Estimates for ideal, clean interfaces

CuAu3(100) deposited on BaGeO3(001) by estimated r2SCAN+rVV10 (remark: this method failed a lab check: work of separation) → work of interfacial separation 0.82 J/m2
Pt6Si5(001) deposited on BaAg5(10-10) by estimated r2SCAN+rVV10 → work of interfacial separation 2 J/m2
Cu(110) deposited on Y2Ge2O7(100) by estimated r2SCAN+rVV10 (remark: this method failed a lab check: work of separation) → work of interfacial separation 1.05 J/m2
Cmcm Pd3S(001) on Fm-3m LiCl(100) by estimated r2SCAN+rVV10 (remark: this method failed a lab check: work of separation) → work of interfacial separation 0.65 J/m2
Fe(110) deposited on ZrIr3(100) by estimated r2SCAN+rVV10 → work of interfacial separation 5.02 J/m2
ZrPtGe(100) deposited on Ni2B(101) by estimated r2SCAN+rVV10 → work of interfacial separation 4.31 J/m2
Ba2Nb5O9(001) deposited on ZnAl2O4(100) by estimated r2SCAN+rVV10 (remark: this method failed a lab check: work of separation) → work of interfacial separation 2.2 J/m2
R-3m RbDyO2(10-14) on R-3m NaErS2(0001) by estimated r2SCAN+rVV10 → work of interfacial separation 0.7 J/m2